Values estimated by a neural network for real and hypothetical materials

[ML-r2SCAN+rVV10 with HSE06 band edges] LuTaO4(010)/cubic C(111) heterojunction: valence offset (film less substrate) = -2.8 eV
[ML-r2SCAN+rVV10 with HSE06 band edges] CaCl2(010)/TiO2(110) (P4_2/mnm) heterojunction: valence offset (film less substrate) = 0.1 eV
[ML-r2SCAN+rVV10 with HSE06 band edges] Cs2Se3(010)/Cu2SnS3(010) heterojunction: valence offset (film less substrate) = -0.3 eV
[ML-r2SCAN+rVV10 with HSE06 band edges] SrAu2O4(110)/TiCoSb(110) heterojunction: valence offset (film less substrate) = -1.3 eV
[ML-r2SCAN+rVV10 with HSE06 band edges] Si(111)/Rb2Te(111) heterojunction: valence offset (film less substrate) = 1.1 eV
[ML-r2SCAN+rVV10 with HSE06 band edges] SrBi2Ta2O9(110)/CaS(100) heterojunction: valence offset (film less substrate) = -1.6 eV
[ML-r2SCAN+rVV10 with HSE06 band edges] CsO(011)/trigonal SiO2(01-11) heterojunction: valence offset (film less substrate) = 6.1 eV
[ML-r2SCAN+rVV10 with HSE06 band edges] InOF(100)/Sb2S3(100) heterojunction: valence offset (film less substrate) = -2.6 eV
[ML-r2SCAN+rVV10 with HSE06 band edges] SrGa2Te4(010)/Ge(111) heterojunction: valence offset (film less substrate) = -1.0 eV
[ML-r2SCAN+rVV10 with HSE06 band edges] cubic CuI(110)/CaF2(111) heterojunction: valence offset (film less substrate) = 4.7 eV
[ML-r2SCAN+rVV10 with HSE06 band edges] R3m KBrO3(11-20) on Fd-3m Ge(111): valence offset (film less substrate) = -3.6 eV
[ML-r2SCAN+rVV10 with HSE06 band edges] Cd2GeAs4(001)/ZnTe(111)B heterojunction, lattice match 2: valence offset (film less substrate) = 0.2 eV
[ML-r2SCAN+rVV10 with HSE06 band edges] Pnma SrHfO3(001) on P-3m1 SrMg2As2(0001): valence offset (film less substrate) = -3.4 eV
[ML-r2SCAN+rVV10 with HSE06 band edges] Cc Ga2S3(010) on 6H SiC(10-10): valence offset (film less substrate) = 0.0 eV
[ML-r2SCAN+rVV10 with HSE06 band edges] Lu2SiO5(10-1)/GaP(110) heterojunction: valence offset (film less substrate) = -3.0 eV
[ML-r2SCAN+rVV10 with HSE06 band edges] Ba2ZnO3(010)/CS(100) (Pnma) heterojunction: valence offset (film less substrate) = 2.3 eV
[ML-r2SCAN+rVV10 with HSE06 band edges] LiBr(100)/KI(100) heterojunction: valence offset (film less substrate) = -0.7 eV
[ML-r2SCAN+rVV10 with HSE06 band edges] Fm-3m PbTe(100) on P42/mnm TiO2(100): valence offset (film less substrate) = 3.1 eV
[ML-r2SCAN+rVV10 with HSE06 band edges] CaHCl(001)/Si(100) heterojunction: valence offset (film less substrate) = -2.3 eV
[ML-r2SCAN+rVV10 with HSE06 band edges] Fm-3m RbBr(100) on P-3m1 La2O3(0001): valence offset (film less substrate) = -0.7 eV
[ML-r2SCAN+rVV10 with HSE06 band edges] AlSb(110)/cubic SrZrO3(100) heterojunction: valence offset (film less substrate) = 3.2 eV
[ML-r2SCAN+rVV10 with HSE06 band edges] I-42m Cu2WS4(001) on P-1 In4Sn3O12(001): valence offset (film less substrate) = 1.4 eV
[ML-r2SCAN+rVV10 with HSE06 band edges] CdO(100)/GaAs(100) heterojunction: valence offset (film less substrate) = -1.7 eV
[ML-r2SCAN+rVV10 with HSE06 band edges] hexagonal CdS(10-10)/MgSb2O6(101) heterojunction: valence offset (film less substrate) = 1.7 eV